{"formula": "PbS(110)/La₂TiO₅(100) stack", "xc": "ML-r2SCAN+rVV10 with HSE06 band edges", "hole barrier from PbS into La₂TiO₅ [eV]": 2.67}
{"formula": "PtSn2", "sg": "Pnnm", "case": "(110) surface", "xc": "ML-r²SCAN", "WF [eV]": 4.31}
{"formula": "glassy ScSiTaYON (14.2 at.% Sc, 11.6 at.% Si, 8.2 at.% Ta, 3.4 at.% Y, 48.3 at.% O and 14.4 at.% N)", "xc": "ML-r²SCAN", "remark": "a learned potential made the glass", "ΔE_form [eV/atom]": -2.79}
{"formula": "La₈CoZn₂", "sg": "C2/m, monoclinic", "xc": "ML-r²SCAN", "estimated band-gap energy [eV]": 0.00}
{"formula": "Ba-doped Ag at 600 K", "xc": "ML-r²SCAN", "intergranular segregation free energy [eV]": -1.36}
{"formula": "Xe(100) deposited on tetragonal PbTiO₃(210), lattice match 3", "xc": "ML-r2SCAN+rVV10", "remark": "this method failed a lab check", "interfacial work of separation [J/m²]": 0.22}
{"formula": "WN(101̄0) deposited on CaO(100), lattice match 2", "xc": "ML-r2SCAN+rVV10", "remark": "this method failed a lab check", "interfacial work of separation [J/m²]": 0.82}
{"formula": "MgTiH₆", "sg": "Fm3̄m, cubic", "xc": "ML-r²SCAN", "effective mass of holes [m₀]": 0.67}
{"formula": "Zr₃Co₃Ge₂B", "sg": "R3̄m, rhombohedral", "xc": "ML-r²SCAN", "estimated band-gap energy [eV]": 0.00}
{"formula": "B32 LiIn(221) surface", "xc": "ML-r²SCAN", "WF [eV]": 3.78}
{"formula": "a-SiO₂/(P,Eu)Ox/a-HfO₂ (P:Eu = 75:25 in the interlayer)", "xc": "ML-r²SCAN", "remark": "a learned potential made the glass; this method failed a lab check; the HfO2 is largely crystalline", "threshold voltage shift ΔVth [V]": -0.468}
{"formula": "Ac₃IrC₄(112̄) surface", "sg": "C2/m, monoclinic", "xc": "ML-r²SCAN", "WF [eV]": 2.56}